Estimated by a model fitted to DFT

cubic scandium trialuminide (100)/orthorhombic GaO2H(100) by estimated r²SCAN+rVV10 (remark: this method failed a lab check: work of separation) -> work of separation (WoS) 1.59 J m-2
R-3c LaAlO3(01-12) on Pcca BiGaO3(001) by estimated r²SCAN+rVV10 -> work of separation (WoS) 1.63 J m-2
orthorhombic Pd2B(110)/rhombohedral RbTbS2(0001) by estimated r²SCAN+rVV10 (remark: this method failed a lab check: work of separation) -> work of separation (WoS) 0.44 J m-2
antifluorite dirhodium phosphide (110)/orthorhombic lanthanum gallate (001) by estimated r²SCAN+rVV10 (remark: this method failed a lab check: work of separation) -> work of separation (WoS) 1.36 J m-2